# Values estimated by a neural network for possibly hypothetical materials (not calculations)

Sr<sub>2</sub>HfBeAl<sub>2</sub>S<sub>8</sub> [P4bm, #100] by ML-r2SCAN meta-GGA => static dielectric constant ε<sub>0</sub> 12.9
FeSb<sub>3</sub>(AsO<sub>4</sub>)<sub>6</sub> [R3, #146] by ML-r²SCAN+U and HSE06 => static dielectric constant ε<sub>0</sub> 7.3
Ni<sub>3</sub>V<sub>2</sub>O<sub>8</sub> [P2<sub>1</sub>/c, #14] by ML-PBEsol+U => static dielectric constant ε<sub>0</sub> 9.5
FeNbO<sub>4</sub> [C2/m, #12] by ML-r²SCAN+U => static dielectric constant ε<sub>0</sub> 19.7
ZrPO<sub>4</sub> [Cmcm, #63] by ML-r²SCAN+U and HSE06 => static dielectric constant ε<sub>0</sub> 11.0
BaSn(ScSe<sub>3</sub>)<sub>2</sub> [R-3, #148] by ML-r²SCAN+U and HSE06 => static dielectric constant ε<sub>0</sub> 15.5
Ga<sub>2</sub>SiNi<sub>5</sub>GeO<sub>13</sub> [P2<sub>1</sub>3, #198] by ML-r²SCAN+U and HSE06 => static dielectric constant ε<sub>0</sub> 9.8
LuScO<sub>3</sub> [P6<sub>3</sub>cm, #185] by ML-PBE0 => static dielectric constant ε<sub>0</sub> 15.0
BaSb<sub>2</sub>S<sub>4</sub> [C2/m, #12] by ML-r²SCAN and r²SCAN+rVV10 => static dielectric constant ε<sub>0</sub> 21.3
LiLa3Ti2O9 [P21/c] by ML-r2SCAN meta-GGA => static dielectric constant ε<sub>0</sub> 44.8
GdMgO3 [R3] by ML-r2SCAN meta-GGA => static dielectric constant ε<sub>0</sub> 15.4
CaC<sub>2</sub>O<sub>5</sub> [Pc, #7] by ML-HSE06 hybrid DFT => static dielectric constant ε<sub>0</sub> 5.83
ordered Ti<sub>0.3</sub>Hf<sub>0.7</sub>O<sub>2</sub> [Cmmm, #65] by ML-r²SCANh => static dielectric constant ε<sub>0</sub> 34.9
SrF<sub>2</sub> [P1, #1] by ML-r2SCAN meta-GGA => static dielectric constant ε<sub>0</sub> 7.8
Ge<sub>9</sub>P<sub>14</sub>Se<sub>42</sub>S<sub>3</sub> [R3, #146] by ML-r²SCAN and r²SCAN+rVV10 => static dielectric constant ε<sub>0</sub> 10.4
Fe<sub>3</sub>Al<sub>7</sub>O<sub>13</sub>F [Ibam, #72] by ML-r²SCAN+U and HSE06 => static dielectric constant ε<sub>0</sub> 9.5
Mg<sub>3</sub>Zr<sub>2</sub>O<sub>7</sub> [Cmcm, #63] by ML-r²SCAN+U and HSE06 => static dielectric constant ε<sub>0</sub> 30.1
LiGaSiO<sub>4</sub> [Pc, #7] by ML-r²SCAN+U and HSE06 => static dielectric constant ε<sub>0</sub> 5.53
Na<sub>6</sub>In<sub>2</sub>Ag<sub>3</sub>RhF<sub>18</sub> [P2<sub>1</sub>/c, #14] by ML-r²SCAN+U and HSE06 => static dielectric constant ε<sub>0</sub> 6.7
ZnGa<sub>3</sub>GeP<sub>5</sub> [C222<sub>1</sub>, #20] by ML-r²SCAN and r²SCAN+rVV10 => static dielectric constant ε<sub>0</sub> 11.6
Cu<sub>4</sub>NpSe<sub>4</sub> [P4<sub>1</sub>22, #91] by ML-r2SCAN meta-GGA => static dielectric constant ε<sub>0</sub> 16.5
Nd<sub>2</sub>Pd<sub>2</sub>O<sub>5</sub> [P4<sub>2</sub>/m, #84] by ML-r²SCAN, with HSE06's ε∞ => static dielectric constant ε<sub>0</sub> 15.5
CsIn3 [I-4m2] by ML-r2SCAN meta-GGA => static dielectric constant ε<sub>0</sub> 34.7
Rb3V2Fe3Cl18 [Cc] by ML-r²SCAN+U+rVV10 and HSE06 => static dielectric constant ε<sub>0</sub> 6.6